KTaO3/Pb0.5Ca0.5SnO3 heterostructure (substrate: PrScO3(001)) by an ML model of a dielectric-dependent hybrid with spin–orbit coupling (remark: this method failed a lab check) → valence band step from Ca0.5Pb0.5SnO3 to KTaO3 -0.66 eV
a-W0.43Zr0.33Zn0.12Si0.12Ox by ML-DFT-r2SCAN (remark: a learned potential made the glass) → zero-frequency dielectric constant 12.2
NiGaO3 in R-3, no. 148 by ML-r2SCAN+U → hole effective mass m_p* 2.95 m₀
MnSc2S4 in R3, no. 146, Tb-on-Mn substitution, in the growth limit that most favours this defect by ML-r2SCAN with HSE06 band edges (remark: further charges may be stable) → formation energy (E_F = E_g/2) 0.42 eV
Y2PdSb2(0001) slab in P63mc, no. 186 by ML-DFT-r2SCAN → E_vac − E_F 2.83 eV
TiTc on an a-SiO2 substrate by ML-DFT-r2SCAN (remark: a learned potential made the glass; this method failed a lab check) → effective metal work function 3.92 eV
C6H10FNO4 in P-1, no. 2 by ML-r2SCAN+rVV10 → average electron effective mass 7.8 m₀
InSe (0001) (P63/mmc)/Cu2CdSiTe4 (001) (I-42m) interface by ML-r2SCAN+rVV10 with HSE06 band edges → valence band step from Cu2CdSiTe4 to InSe -1.08 eV
SrMg2PtSi in P4/mmm, no. 123 by ML-DFT-r2SCAN → bulk modulus B_0 65 GPa
Li4CoSbO6 in C2, no. 5 by ML-r2SCAN+U+rVV10 → modulus of elasticity in shear 81 GPa
amorphous Sb17In7Se76 by ML-r2SCAN+rVV10 (remark: a learned potential made the glass) → elastic modulus 18.7 GPa
AgInAl4Te8 in C2, no. 5, 300 K by ML-r2SCAN+rVV10 → κ_lat without phonon-isotope scattering 2.47 W/m-K
In0.9375Al0.0625As0.5P0.5/In0.625Al0.375As0.875Sb0.125 heterostructure (substrate: InP(110)) by ML-HSE06 with spin–orbit coupling (remark: this method failed a lab check) → valence band step from In0.625Al0.375As0.875Sb0.125 to In0.9375Al0.0625As0.5P0.5 -0.24 eV
Sr3Mg2Ag2As4 in P-3m1, no. 164, S-on-As substitution, in the growth limit that most favours this defect by ML-r2SCAN with HSE06 band edges (remark: further charges may be stable) → formation energy (E_F = E_g/2) 1.52 eV
InGaSb2 (001) (P-4m2) [zincblende (100)]/CaSnO3 (001) (Pnma) by ML-r2SCAN+rVV10 (remark: this method failed a lab check) → work of separation per unit area 0.91 J/m^2
Ca6Si2O in P21/c, interstitial H by an ML model of the study of a defect (r2SCAN, against HSE06's band edges) (remark: further charges may be stable) → defect formation energy E_f (E_F at midgap, most favorable chemical potentials) 0.13 eV
Gd3Mn2Pd6Pt10 in C2/m by ML-DFT-r2SCAN → bulk modulus B_0 177 GPa
a-SiBaZrOx (Si:Ba:Zr = 91:6:3) by ML-r2SCAN+rVV10 (remark: a learned potential made the glass) → mass density ρ_m 2.53 g/cm³
Ni2Ga2Ge in P63/mmc, no. 194 by ML-DFT-r2SCAN → modulus of elasticity in shear 61 GPa
Nb6In2HgPd3Se21 in P-1 by ML-r2SCAN+rVV10 → predicted E_g 0.00 eV
RbKO in P63/mmc, no. 194 by ML-DFT-r2SCAN → predicted E_g 2.09 eV
Re3Si2Ag3Au4 in P1, no. 1 by ML-DFT-r2SCAN → bare plasma frequency ω_pl 3.04 eV
P63/mmc Pm(0001) on P-42m AgIn5Se8(001) by ML-r2SCAN+rVV10 with HSE06 band edges (remark: this method failed a lab check; 4f levels left out) → barrier height Φ_Bn 0.55 eV
KBe2B3O7 in C2/c, no. 15 by ML-DFT-HSE06 → ε_∞ 2.38
Ti3Zn2Si3 in P21/m by ML-DFT-r2SCAN → formation energy from the elements -0.52 eV/atom
BaV2TeO8 in P63/mmc, no. 194 by ML-DFT-r2SCAN → formation energy from the elements -2.32 eV/atom
crystalline Ni3W on an a-HfO2 substrate by ML-DFT-r2SCAN (remark: a learned potential made the glass) → work of separation W_sep without relaxation 2.40 J/m^2
Rb6Si2GeBr18 in P2/m, no. 10 by ML-r2SCAN+rVV10 → predicted E_g 1.26 eV
Mo3Hf on an a-SiO2 substrate by ML-DFT-r2SCAN (remark: a learned potential made the glass) → work of separation W_sep without relaxation 2.30 J/m^2
amorphous Ti52Zn31Pb17 oxide by ML-r2SCAN+rVV10 (remark: a learned potential made the glass) → formation energy per atom (E_form) -2.64 eV/atom
Os (0001)/rhombohedral trifluoride-structured AlF3 (11−20) by ML-r2SCAN+rVV10 with HSE06 band edges → barrier height Φ_Bn 2.42 eV
MnHPO3 in Cc, no. 9 by ML-DFT-r2SCAN → predicted E_g 3.68 eV